Crystal & Symmetry & Theory & Plasmonic quality −ε1/ε2 at 633 nm \\
\hline
Ta10Ni3W6S21O & P4mm & ML-r2SCAN+rVV10 & 0.00 \\
La$_2$PdN & P4/mmm, No. 123 & ML-r2SCAN+rVV10 & 0.00 \\
Er$_5$Ga$_{24}$ & I-43m, No. 217 & ML-DFT (r2SCAN) & 0.40 \\
ScMgRhPt & F-43m, No. 216 & ML-DFT (r2SCAN) & 0.71 \\